Calculated results with some random noise added

At the approximate hybrid DFT (HSE06) level, silicon-site vanadium paired with a hydrogen interstitial defect in 4H-SiC shows a donor level (0/1+) below E<sub>c</sub> of 1.82 eV.

According to approximate hybrid DFT (HSE06), Ga on In's site next to Ga on In's site in bixbyite In2O3 in Ia-3 has a donor level (0/1+) below E<sub>c</sub> of 1.65 eV.